Estimated by a model fitted to DFT

compound, method, work of separation [J/m²]
film of copper diselenide (010) [Pnnm] on Nb₃Te₄(10-10) [P6₃/m], surrogate r²SCAN+rVV10, 1.2